Calculated results with some random noise added

Formula  Space group  Case  Method  Remark  Result
cubic diamond (C)  -  one N atom in place of a host C atom adjacent to substitutional S on the C site  approximate HSE06  N_C–S_C(-1) has rearranged away from the named sites  pair binding energy at total charge -1 3.46 eV
β-Ga2O3  C2/m  Mg replacing a Ga atom paired with a Zn_Ga substitution  approximate HSE06  -  fixed-charge binding energy (q = -2) -0.67 eV
α-Al2O3  -  C_Al-Si_Al complex  approximate HSE06  -  binding energy (positive if they attract) (C_Al(-1) + Si_Al(+1) → C_Al–Si_Al(0)) 1 eV
rutile GeO2  -  substitutional aluminum on the germanium sublattice next to an antimony atom occupying a germanium site  approximate HSE06  -  binding energy (attraction positive) for Al_Ge(-1) + Sb_Ge(+1) → Al_Ge–Sb_Ge(0) 0.41 eV
2H-WS2  P63/mmc  O on the S site next to Re in place of one W atom  approximate HSE06  the donor level of Re_W is probably too deep  binding energy (positive if they attract) (between neutral defects) 0.06 eV
polar orthorhombic HfO2  -  nearest-neighbor pair of yttrium in place of one hafnium atom and substitutional carbon on the oxygen sublattice  approximate HSE06  -  charge-conserving binding energy for C_O(+2) + Y_Hf(-1) → C_O–Y_Hf(+1) 0.16 eV
bixbyite Y2O3  -  vacancy of O next to a vacancy of O  approximate HSE06  -  binding energy of the pair in charge state -1 0.05 eV
BN  F-43m  C on N's site next to S on N's site  approximate HSE06  -  binding energy with the Fermi level at the valence band's top 0.59 eV
zircon-type HfSiO4  -  La on Hf's site next to Si on Hf's site  approximate HSE06  -  energy lowering upon pairing, La_Hf(-1) + Si_Hf(-1) → La_Hf–Si_Hf(-2) 0.28 eV
beta-Si3N4  P63/m  Hf substituting for Si with substitutional P on the Si site as its nearest neighbour  approximate HSE06  -  charge-neutral pair binding energy 0.83 eV
4H-SiC  -  substitutional B on the C sublattice next to a C vacancy  approximate HSE06  -  binding energy for all-neutral constituents 1.6 eV
bixbyite In2O3  -  Mg_In-V_In complex  approximate HSE06  -  binding energy (positive if they attract) (Mg_In(-1) + v_In(-2) → Mg_In–v_In(-3)) -0.27 eV
alpha-quartz SiO2  -  substitutional Al on the Si sublattice next to an extra, interstitial F atom  approximate HSE06  Al_Si–F_i can rearrange into a lower defect; F_i can rearrange into a lower defect  binding energy (positive if they attract) (Al_Si(-1) + F_i(0) → Al_Si–F_i(-1)) 0.2 eV
hexagonal La2O3  -  complex of hafnium replacing a lanthanum atom and a silicon atom occupying a lanthanum site  approximate HSE06  Hf_La–Si_La(-2) has rearranged away from the named sites; the host may rearrange around Hf_La–Si_La(-2)  binding energy (positive if they attract) (Hf_La(-1) + Si_La(-1) → Hf_La–Si_La(-2)) 0.59 eV
wurtzite GaN  -  complex of phosphorus at a nitrogen site and silicon substituting for gallium  approximate HSE06  -  binding energy of the neutral pair -0.05 eV
HfZrO4  Pc  single Al atom replacing Zr in the first coordination shell of one N atom in place of a host O atom, an ordered alloy  approximate HSE06  -  association energy for Al_Zr(-1) + N_O(0) → Al_Zr–N_O(-1) 0.55 eV
rhombohedral perovskite LaAlO3  -  vacancy of O next to interstitial H  approximate HSE06  -  binding energy of the pair in charge state +3 -0.05 eV
wurtzite BeO  -  complex of substitutional B on the Be sublattice and a V_Be vacancy  approximate HSE06  -  neutral-state association energy 7.61 eV
tetragonal SrTiO3  -  F_O-Mg_Ti complex  approximate HSE06  sensitive to the host's soft mode; the perfect host can distort, which the reference lacks  binding energy (positive if they attract) (Fermi level at mid-gap) 0.11 eV
silicon  -  Pt_Si-C_i complex  approximate HSE06  Pt_Si–C_i can rearrange into a lower defect  complex binding energy for total charge +1 1.55 eV
zinc-blende BAs  -  C in place of one As atom beside a C atom occupying an As site  approximate HSE06  -  binding energy for E_F pinned at mid-gap -0.85 eV
wurtzite AlN  P63mc  Ti replacing an Al atom next to interstitial H  approximate HSE06  -  binding energy (positive if they attract) (Ti_Al(+1) + H_i(+1) → Ti_Al–H_i(+2)) -0.18 eV
baddeleyite (ZrO2)  -  lanthanum at a zirconium site next to scandium substituting for zirconium  approximate HSE06  -  binding energy (positive if they attract) (La_Zr(-1) + Sc_Zr(-1) → La_Zr–Sc_Zr(-2)) 0.1 eV